Surrogate-model predictions

Within ML-r²SCAN+rVV10, wurtzite-stannite Cu$_2$HgSiSe$_4$ (010) covered by tetragonal NbP (001) (remark: this method failed a lab check: work of separation) is found to have a work per unit area to separate the interface into two free surfaces of 2.3 J/m2.
Within ML-r²SCAN+rVV10, Ti (0001)/CaF$_2$ (110) (remark: this method failed a lab check: a work of adhesion's change between two substrates) is found to have a reversible work per unit area to separate the interface into two free surfaces of 1 J/m2.
trigonal SrSb$_2$O$_6$ (11$\bar{2}$0) covered by cubic LaNi$_2$ (111) was studied in ML-r²SCAN+rVV10 (remark: this method failed a lab check: work of separation), where its work per unit area to separate the interface into two free surfaces equals 3 J/m2.
rhombohedral TlSbTe$_2$ (10$\bar{1}$4) covered by face-centered cubic Au (100) was studied in ML-r²SCAN+rVV10 (remark: this method failed a lab check: work of separation), where its work per unit area to separate the interface into two free surfaces equals 1.3 J/m2.
Within ML-r²SCAN+rVV10, Pnma Ru4Si3(001) on Pnma TiSi(210) is found to have a work per unit area to separate the interface into two free surfaces of 3.2 J/m2.
Within ML-r²SCAN+rVV10, CuAu (101)/Nb-terminated NbB$_2$ (0001) (remark: this method has passed no lab check, and failed one on pairs that react) is found to have a reversible work per unit area to separate the interface into two free surfaces of 4 J/m2.
Within ML-r²SCAN+rVV10, hexagonal InGaO$_3$ (0001) covered by rhombohedral RbTmO$_2$ (0001) is found to have a work per unit area to separate the interface into two free surfaces of 1.1 J/m2.
tetragonal ZnF$_2$ (110) covered by cubic PbTe (110) was studied in ML-r²SCAN+rVV10, where its work per unit area to separate the interface into two free surfaces equals 0.6 J/m2.
tetragonal FePd (001) covered by face-centered cubic Rh (111) was studied in ML-r²SCAN+rVV10, where its work per unit area to separate the interface into two free surfaces equals 5.3 J/m2.
Im-3m Nb(110) on Fd-3m LuIr2(100) was studied in ML-r²SCAN+rVV10, where its work per unit area to separate the interface into two free surfaces equals 4.5 J/m2.
Within ML-r²SCAN+rVV10, Cmcm YSi(010) on I4/mmm La2BiO2(101) is found to have a work per unit area to separate the interface into two free surfaces of 1.7 J/m2.
Within ML-r²SCAN+rVV10, hexagonal BN (0001) covered by cubic BaZrO$_3$ (100) is found to have a work per unit area to separate the interface into two free surfaces of 0.5 J/m2.
Within ML-r²SCAN+rVV10, Pm-3m ZrRu(110) on R-3m KNdTe2(0001) (remark: this method failed a lab check: work of separation) is found to have a work per unit area to separate the interface into two free surfaces of 0.4 J/m2.
CuZn (110)/C-terminated WC (0001) was studied in ML-r²SCAN+rVV10 (remark: this method has passed no lab check, and failed one on pairs that react), where its reversible work per unit area to separate the interface into two free surfaces equals 4 J/m2.
orthorhombic YCrO$_3$ (110) covered by α-Ti$_3$AlC$_2$ (0001) was studied in ML-r²SCAN+rVV10 (remark: this method failed a lab check: work of separation), where its work per unit area to separate the interface into two free surfaces equals 3.4 J/m2.
tetragonal InGaAs$_2$ (100) [zincblende (110)] covered by monoclinic SrBi$_2$O$_4$ (100) was studied in ML-r²SCAN+rVV10, where its work per unit area to separate the interface into two free surfaces equals 0.6 J/m2.